Machine-learning estimates, not calculations

## P212121 ZnO2H2(001) on R-3c GaBO3(10-11)
ML-estimated r²SCAN+rVV10 results
interfacial work of separation: 1.28 J/m²

## cubic ZnS(111)B/rhombohedral CrBr<sub>3</sub>(0001) interface
ML-estimated r²SCAN+rVV10 results
interfacial work of separation: 0.36 J/m²

## cubic Nb<sub>3</sub>Ge(100)/tetragonal NbAs(103) interface
ML-estimated r²SCAN+rVV10 results
interfacial work of separation: 2.91 J/m²

## tetragonal Zr<sub>3</sub>Te(110)/orthorhombic perovskite NaMgF<sub>3</sub>(010) interface
ML-estimated r²SCAN+rVV10 results
remark: this method failed a lab check: work of separation
interfacial work of separation: 1.04 J/m²